Neural-network predictions for known or invented materials (not calculations).

We ran ML-r2SCAN+rVV10 on a PbTe (100) (Fm-3m)/InAs (110) (F-43m) junction (remark: this method failed a lab check) and found that its work of interfacial separation is 0.47 J m-2.
When LaScO3/CaSnO3 on PrScO3(001) is calculated with an ML model of a dielectric-dependent hybrid + spin-orbit coupling (remark: this method failed a lab check), the barrier height for electrons going from LaScO3 to CaSnO3 is -2.33 eV.
When Nb3C2NO3F18 (Cc) is calculated with ML-r2SCAN+rVV10, the estimated band gap Eg is 3.56 eV.
We ran an ML model of a dielectric-dependent hybrid + spin-orbit coupling on a β-(AlxGa1−x)2O3 (x = 0.75)/β-(AlxIn1−x)2O3 (x = 0.75) heterostructure, coherently strained to (001)-oriented β-Al0.25Ga1.75O3 (remark: this method failed a lab check) and found that its barrier height for electrons going from β-Al1.5Ga0.5O3 to β-Al1.5In0.5O3 is -0.49 eV.
We ran ML-r2SCAN+rVV10 on Lu2Zr2SiHgCO8 (P2_1/c) and found that its electron band mass is 0.99 m₀.
When a VSn2 contact to CdSe (0001) is calculated with ML-r2SCAN with HSE06 band edges (remark: this method failed a lab check), the ΦBn is -0.20 eV.
We ran ML-r²SCAN on Hf4TaV3N8 (I4mm) and found that its estimated band gap Eg is 0.00 eV.
We ran ML-r2SCAN+rVV10 on Ge2P3PdW2S4 (I-4) (remark: without LO-TO splitting) and found that its highest Γ-point phonon frequency is 467 1/cm.